Y3HfMg7PoGe4 (space group C2/m); ML-r2SCAN; predicted band gap: 0.00 eV
rock salt-structured BaO(110)–Pt(001) interface; ML-r2SCAN+rVV10 with HSE06 band edges; electron barrier: 1.31 eV
Fe7Ni2Ga (space group P4/mmm); ML-PBEsol; formation energy: 0.01 eV/atom
PbZr0.75Hf0.25O3/BaSnO3 on LaInO3(001); an ML model of a dielectric-dependent hybrid + SOC (remark: this method failed a lab check); electron barrier from the first layer into the second: -1.64 eV